{"formula": "Sr2AsZn", "sg": "P4/mmm", "xc": "ML-r2SCAN meta-GGA", "interband ε2 (3 eV)": 8.7}
{"formula": "PdZn₂Si₃", "sg": "Fmmm", "xc": "ML-r2SCAN meta-GGA", "interband ε2 (3 eV)": 18.8}
{"formula": "Cu₇Ni₂", "sg": "R-3m", "xc": "ML-r2SCAN meta-GGA", "interband ε2 (3 eV)": 8.6}
{"formula": "PtZn₅Ta₂", "sg": "Amm2", "xc": "ML-r2SCAN meta-GGA", "interband ε2 (3 eV)": 14.6}
{"formula": "Co₆Nb₆Ta", "sg": "R-3m", "xc": "ML-r2SCAN meta-GGA", "interband ε2 (3 eV)": 22.1}
{"formula": "In₄Mg₄Ca₅", "sg": "I4/m", "xc": "ML-r2SCAN meta-GGA", "interband ε2 (3 eV)": 6.72}
{"formula": "C14 Os₂Sc", "xc": "ML-r2SCAN meta-GGA", "interband ε2 (3 eV)": 19.6}
{"formula": "Au₃Pd₆Sc₈Mg₁₁", "sg": "P4₁22", "xc": "ML-r2SCAN meta-GGA", "interband ε2 (3 eV)": 8.5}